Surrogate-model predictions

{"formula": "m-hafnium oxide", "case": "Ta_Hf–Cu_i", "xc": "surrogate HSE", "remark": "shallow levels aren't counted", "(3+/2+) charge transition level above the VBM [eV]": 2.09}